Neural-network predictions for materials that may not exist (not first-principles results)

When the point defect Cl_O in Li1 Nb1 O2 [P63/mmc] is calculated with ML-r2SCAN with HSE06 band edges (remark: further charges may be stable), the ε(0/-1) − Ev is 1.97 eV.
When the point defect Al_Si in Ca6 K2 O15 Si4 [P2/c] is calculated with ML-r2SCAN with HSE06 band edges (remark: further charges may be stable), the ε(0/-1) − Ev is 1.22 eV.
We ran ML-DFT-HSE06 on the point defect C_As in As3 Sr2 Zn2 [C2/m] (remark: further charges may be stable) and found that its ε(0/-1) − Ev is 0.03 eV.
We ran ML-DD-RSH-CAM on Al on Sr's site in SrCa2O3 [P-3m1] (remark: further charges may be stable) and found that its ε(0/-1) − Ev is 6.05 eV.